Estimated by a model fitted to DFT

CsCl-type NdZn(111) with a rhombohedral Ti₂O₃(0001) overlayer | surrogate r2SCAN+rVV10 | work per unit area to separate the interface into two free surfaces 2.83 J m⁻²
Pnma SrRuO3(010) on F-43m ZnS(110) | surrogate r2SCAN+rVV10 (remark: this method failed a lab check: work of separation) | work per unit area to separate the interface into two free surfaces 0.62 J m⁻²
tetragonal SrWO₄(112) with an orthorhombic NiGe(001) overlayer | surrogate r2SCAN+rVV10 (remark: this method failed a lab check: work of separation) | work per unit area to separate the interface into two free surfaces 0.58 J m⁻²
trigonal La₂O₃(0001) with a CrB-type TaB(001) overlayer | surrogate r2SCAN+rVV10 (remark: this method failed a lab check: work of separation) | work per unit area to separate the interface into two free surfaces 1.85 J m⁻²
orthorhombic PtGe₂(110) with a B2 HoRh(110) overlayer | surrogate r2SCAN+rVV10 | work per unit area to separate the interface into two free surfaces 2.74 J m⁻²
cubic InP(110) with a tetragonal Ca₂ZnN₂(001) overlayer | surrogate r2SCAN+rVV10 | work per unit area to separate the interface into two free surfaces 0.71 J m⁻²
orthorhombic Ca₂SnO₄(010) with a WC-type MoP(0001) overlayer | surrogate r2SCAN+rVV10 (remark: this method failed a lab check: work of separation) | work per unit area to separate the interface into two free surfaces 3.65 J m⁻²
trigonal PtSe₂(0001) with a cubic Sc₃InN(100) overlayer | surrogate r2SCAN+rVV10 | work per unit area to separate the interface into two free surfaces 1.95 J m⁻²
cubic Rb₂Se(110) with a mullite-type Bi₂Al₄O₉(100) overlayer | surrogate r2SCAN+rVV10 | work per unit area to separate the interface into two free surfaces 0.81 J m⁻²
cubic La₂Hf₂O₇(110) with a cubic SrN₂O₆(110) overlayer | surrogate r2SCAN+rVV10 | work per unit area to separate the interface into two free surfaces 0.69 J m⁻²
P63/mmc Nb2GaC(0001) on P-3m1 MgO2H2(0001) | surrogate r2SCAN+rVV10 (remark: this method failed a lab check: work of separation) | work per unit area to separate the interface into two free surfaces 0.82 J m⁻²
B₂₇-TiB(001) with a cubic YP(100) overlayer | surrogate r2SCAN+rVV10 | work per unit area to separate the interface into two free surfaces 1.94 J m⁻²
Pb(111) on SiO2(111) (α-cristobalite structure) | surrogate r2SCAN+rVV10 (remark: this method failed a lab check: a work of adhesion's change between two substrates) | reversible work per unit area to separate the interface into two free surfaces 0.4 J m⁻²
β-W(111) with a tetragonal Ta₄N₅(100) overlayer | surrogate r2SCAN+rVV10 | work per unit area to separate the interface into two free surfaces 4.7 J m⁻²
CoSi(001) with a Ni(111) overlayer | surrogate r2SCAN+rVV10 (remark: this method has passed no lab check, and failed one on pairs that react) | reversible work per unit area to separate the interface into two free surfaces 3.96 J m⁻²
α2-Ti₃Al(101̄0) with a hexagonal Hf(0001) overlayer | surrogate r2SCAN+rVV10 | work per unit area to separate the interface into two free surfaces 4.12 J m⁻²
C2/c BiO2(100) on P2/c YTaO4(001) | surrogate r2SCAN+rVV10 | work per unit area to separate the interface into two free surfaces 0.41 J m⁻²
tetragonal CuAl₂(110) with a ZrSi2-type HfGe₂(021) overlayer | surrogate r2SCAN+rVV10 | work per unit area to separate the interface into two free surfaces 1.87 J m⁻²
cubic InAs(110) with a tetragonal TiAl(001) overlayer | surrogate r2SCAN+rVV10 (remark: this method failed a lab check: work of separation) | work per unit area to separate the interface into two free surfaces 2.79 J m⁻²
orthorhombic Ca₂Si(100) with a B2 TiTc(100) overlayer | surrogate r2SCAN+rVV10 (remark: this method failed a lab check: work of separation) | work per unit area to separate the interface into two free surfaces 2.16 J m⁻²
B2 TiTc(110) with a tetragonal Sn(100) overlayer | surrogate r2SCAN+rVV10 | work per unit area to separate the interface into two free surfaces 3.21 J m⁻²
CsCl-type SmRh(110) with a monoclinic CuAl(112̄) overlayer | surrogate r2SCAN+rVV10 | work per unit area to separate the interface into two free surfaces 2.8 J m⁻²
IrSi(011) with a CuPd(110) overlayer | surrogate r2SCAN+rVV10 (remark: this method has passed no lab check, and failed one on pairs that react) | reversible work per unit area to separate the interface into two free surfaces 3.27 J m⁻²
orthorhombic LaFeO₃(100) with a rock-salt HoS(100) overlayer | surrogate r2SCAN+rVV10 (remark: this method failed a lab check: work of separation) | work per unit area to separate the interface into two free surfaces 1.55 J m⁻²